Approximate values from a learned model for real and hypothetical materials (not first-principles results):

When Ni(001) on Mo<sub>2</sub>C(101) (ζ-Fe2N structure) is calculated with ML-r2SCAN+rVV10 (remark: this method failed a lab check), the ideal work of separation is 4.32 J m⁻².
We ran ML-r2SCAN+rVV10 on Ca<sub>7</sub>Cd<sub>2</sub>S<sub>6</sub>Sb<sub>2</sub> (Cm, monoclinic) and found that its shear modulus is 29.8 GPa.
When the ClHO<sub>3</sub> (101) surface (P2<sub>1</sub>2<sub>1</sub>2<sub>1</sub>, orthorhombic) (from the bulk band edges) is calculated with ML-r2SCAN+rVV10, the ionization potential (IP) is 8.68 eV.
When β-Al0.5Ga1.5O3/β-Al1.25In0.5Ga0.25O3 on β-Al1.25In0.25Ga0.5O3(001) is calculated with an ML model of a dielectric-dependent hybrid + SOC (remark: this method failed a lab check), the band offset VBM(β-Al<sub>0.5</sub>Ga<sub>1.5</sub>O<sub>3</sub>) − VBM(β-Al<sub>1.25</sub>In<sub>0.5</sub>Ga<sub>0.25</sub>O<sub>3</sub>) is 0.06 eV.
When CuO<sub>4</sub>Sc (C2/m, monoclinic) is calculated with ML-r²SCAN (remark: without LO-TO splitting), the highest Γ-point phonon frequency is 1022 1/cm.
We ran ML-r2SCAN+rVV10 on C<sub>14</sub>H<sub>9</sub>BrN<sub>2</sub> (P2<sub>1</sub>, monoclinic) and found that its electron band mass is 5.9 m_0.
We ran ML-r2SCAN+U on Ba<sub>6</sub>Nd<sub>2</sub>O<sub>23</sub>Ru<sub>4</sub>Y<sub>4</sub> (C2/m, monoclinic) and found that its formation enthalpy is -2.90 eV/atom.
When Ni(001) on Bi<sub>2</sub>O<sub>3</sub>(−101) (bismite structure) is calculated with ML-r2SCAN+rVV10 (remark: this method failed a lab check), the ideal work of separation is 1.38 J m⁻².